# Predictions of a model fitted to DFT

[ML-r²SCAN+rVV10] rhombohedral La4Ti3O12(10-14)/pyrite cobalt disulfide (100) interface (remark: this method failed a lab check): ideal work of separation = 0.91 J m-2
[ML-r²SCAN+rVV10] cubic titanium carbide (100)/titanium disilicide (001) [Fddd] interface (remark: this method failed a lab check): ideal work of separation = 3.04 J m-2
[ML-r²SCAN+rVV10] L12 ThRh3(111)/tetragonal tellurium dioxide (101) interface (remark: this method failed a lab check): ideal work of separation = 2.02 J m-2
[ML-r²SCAN+rVV10] orthorhombic molybdenum trioxide (100)/Al2Te5(121) [I4/m] interface (remark: this method failed a lab check): ideal work of separation = 0.40 J m-2
[ML-r²SCAN+rVV10] MAX-phase V2GaC(0001)/monoclinic yttrium orthosilicate (10-1) interface (remark: this method failed a lab check): ideal work of separation = 1.66 J m-2
[ML-r²SCAN+rVV10] mullite-type Bi2Al4O9(001)/cubic barium stannate (110) interface, coincidence cell 2 (remark: this method failed a lab check): ideal work of separation = 0.86 J m-2
[ML-r²SCAN+rVV10] hexagonal titanium(0001)/silica(110) [I-42d] interface (remark: this method failed a lab check): ideal work of separation = 2.90 J m-2
[ML-r²SCAN+rVV10] Pm-3m ScF3(100) on P21/c HfO2(111), fit 2 (remark: this method failed a lab check): ideal work of separation = 1.53 J m-2